Machine-learning estimates, not calculations

Within estimated r2SCAN+rVV10, Fm-3m Ni(111) on Pm-3m VIr3(110) is found to have a work of separation (WoS) of 4.47 J m⁻².
Ni(001) on VSi-ended V3Si(001) (A15 structure) was studied in estimated r2SCAN+rVV10 (remark: this method has passed no lab check, and failed one on pairs that react), where its interfacial cleavage energy equals 4.91 J m⁻².
Ba2ZnBi2(011) (Ibam) deposited on HgCdO2(11-1) (C2/m) was studied in estimated r2SCAN+rVV10, where its work of separation (WoS) equals 1.12 J m⁻².
NbRh3(100) (Pm-3m) deposited on TiAl3(101) (I4/mmm) was studied in estimated r2SCAN+rVV10, where its work of separation (WoS) equals 4.64 J m⁻².